1. Zr2Ti3CuNi4 (P4/mmm, No. 123): ML-DFT (r2SCAN) shear modulus 46 GPa
2. Ba2P (Fm-3m, No. 225): ML-r2SCAN+rVV10 shear modulus 10 GPa
3. NbNiRuZn (I-4m2, No. 119): ML-DFT (r2SCAN) shear modulus 75 GPa
4. Sc2Ir3Si (R-3m, No. 166): ML-DFT (r2SCAN) shear modulus 93 GPa
5. NaSc3PtF3 (P4/nmm, No. 129): ML-r2SCAN+rVV10 shear modulus 33 GPa
6. Ni2GeAs (P-6m2): ML-DFT (r2SCAN) shear modulus 57 GPa
7. CdInBiTe (P2/m): ML-r2SCAN+rVV10 shear modulus 13 GPa
8. Ta6CoGa2 (P-62m): ML-DFT (r2SCAN) shear modulus 105 GPa
9. Mg6Zr9Ga3C7 (P4/mmm, No. 123): ML-DFT (r2SCAN) shear modulus 83 GPa
10. PtGa2SiS6 (P-1, No. 2): ML-r2SCAN+rVV10 shear modulus 19 GPa
11. BaCd2O3 (Imm2, No. 44): ML-r2SCAN+U+rVV10 shear modulus 22 GPa
12. Na3Ag3Sb2 (R-3m, No. 166): ML-r2SCAN+rVV10 shear modulus 16 GPa